Values estimated by a neural network for materials that may not exist:

crystal	space group	case	method	remark	E(0/−) - E_VBM [eV]
CdGaSbSe	R3m	Ge_Sb	ML-HSE06 hybrid DFT	further charges may be stable	0.02
ordered MgSn0.5Ge0.5P2	I-4	O_P	ML-HSE06 hybrid DFT	further charges may be stable	1.19
yttrium molybdenum oxide (Y2Mo3O12)	Pba2	Co_Mo	ML-r²SCAN with HSE06 band edges	further charges may be stable	2.02
ScNiSb	F-43m	C on Sb's site	ML-HSE06 hybrid DFT	further charges may be stable	0.01
ZrAs2O7	C2/c	Zr_i	ML-HSE06 hybrid DFT	further charges may be stable	4.34
cadmium titanium oxide (Cd2TiO4)	P-3	V_Ti	ML-HSE06 hybrid DFT	further charges may be stable	2.06
rubidium silver selenide (RbAgSe4)	P212121	F_Se	ML-HSE06 hybrid DFT	further charges may be stable	0.82
Zr2Pt2GaBi	I-42d	Cd on Bi's site	ML-r²SCAN with HSE06 band edges	further charges may be stable	0.00
yttrium chloride (YCl3)	P63/m	Cl_i	ML-HSE06 hybrid DFT	further charges may be stable	2.58
Ca3Al2Si3O12	Ia-3d	Ta on Al's site	ML-r²SCAN with HSE06 band edges	further charges may be stable	6.67
Gd2SiO5	C2/c	Zr_Gd	ML-HSE06 hybrid DFT	further charges may be stable	6.05
PtIn6Ge2O9	Fm-3m	interstitial O	ML-HSE06 hybrid DFT	further charges may be stable	1.54
BaLaCuSe3	Cmcm	interstitial Ba	ML-r²SCAN with HSE06 band edges	further charges may be stable	2.00
tantalum iron arsenide (TaFeAs)	F-43m	As_Fe	ML-r²SCAN with HSE06 band edges	further charges may be stable	1.70
strontium gallium antimonide (Sr3Ga2Sb4)	C2/c	Sb_i	ML-HSE06 hybrid DFT	further charges may be stable	0.17
AgGeSbO5	C2/c	As_O	ML-HSE06 hybrid DFT	further charges may be stable	1.71
K2Pt3SnSe6	P-3m1	Se on Pt's site	ML-DD-RSH-CAM	further charges may be stable	1.63
yttrium iodide (YI3)	P-3c1	V_I	ML-r²SCAN with HSE06 band edges	further charges may be stable	3.10
Sc2GeSe4	Fd-3m	Ge_Se	ML-HSE06 hybrid DFT	further charges may be stable	0.51
dysprosium oxide (Dy2O3)	C2/m	Mg_Dy	ML-r²SCAN with HSE06 band edges	further charges may be stable; 4f levels left out	0.90
calcium lutetium aluminum oxide (Ca2LuAl3O8)	Pbcn	F_O	ML-r²SCAN with HSE06 band edges	further charges may be stable	5.72
copper beryllium gallium selenide (CuBeGaSe3)	Cm	Sb_Se	ML-HSE06 hybrid DFT	further charges may be stable	0.51
Sr4SbPO	I4mm	F_O	ML-r²SCAN+rVV10 with HSE06 band edges	further charges may be stable	2.08
cesium palladium hydride (Cs3PdH7)	Cmce	In_H	ML-r²SCAN with HSE06 band edges	further charges may be stable	2.81
La2Si2O7	C2/m	Zr_La	ML-r²SCAN with HSE06 band edges	further charges may be stable	6.11
MgSe2	Pa-3	N on Se's site	ML-r²SCAN with HSE06 band edges	further charges may be stable	0.57
cadmium indium selenide (CdIn2Se4)	I-4	V_Cd	ML-HSE06 hybrid DFT	further charges may be stable	0.71
YOF	P21/c	Mg_Y	ML-r²SCAN with HSE06 band edges	further charges may be stable	1.31
manganese platinum oxide (Mn5Pt2O9)	P321	Mn_Pt	ML-r²SCAN with HSE06 band edges	further charges may be stable	1.66
magnesium platinum oxide (MgPt3O6)	Cmmm	N_O	ML-r²SCAN with HSE06 band edges	further charges may be stable	0.34
yttrium tungsten oxide (Y2WO6)	P212121	N_O	ML-r²SCAN with HSE06 band edges	further charges may be stable	2.13
MgP2O6	C2/c	Li_Mg	ML-DD-RSH-CAM	further charges may be stable	3.06